Li8Ta2ScY (space group Pmc2_1, #26) by ML-r2SCAN meta-GGA → E_f 0.14 eV/atom
Rh7PtAg7Co3Hf28 (space group P4/mmm, #123) by ML-r2SCAN meta-GGA → E_f -0.42 eV/atom
CeP6N12H4 (space group Fmm2, #42) by ML-r2SCAN meta-GGA → E_f -0.61 eV/atom
Ti2Nb3Zn2 (space group C2/m) by ML-r2SCAN meta-GGA → E_f -0.06 eV/atom
LiVTe2 (space group P212121) by ML-HSE06 hybrid DFT → E_f -0.80 eV/atom
GeSi2N4 (space group P21/m) by ML-r²SCANh → E_f -0.86 eV/atom
NpPb2Li2O6 (space group P-3, #147) by ML-r²SCAN+rVV10 → E_f -2.20 eV/atom
GaCsHP3O10 (space group I4/m, #87) by ML-r2SCAN meta-GGA → E_f -2.27 eV/atom
Cu2PtBr (space group I-42d) by ML-HSE06 hybrid DFT → E_f -0.10 eV/atom
BePd (space group Fm-3m, #225) by ML-r2SCAN meta-GGA → E_f -0.46 eV/atom
MnAsTe (space group P3m1, #156) by ML-r²SCAN+rVV10 → E_f -0.28 eV/atom
Y3GeTe2Rh4 (space group P2_1/m, #11) by ML-r2SCAN meta-GGA → E_f -1.01 eV/atom